Estimates from a network trained on simulations for known or invented materials:

formula  symmetry  theory  absorption coefficient at 589 nm from direct transitions [per μm]
monoclinic FrRb$_5$F$_6$  C2/m  ML-r2SCAN shifted to the HSE06 gap  0.0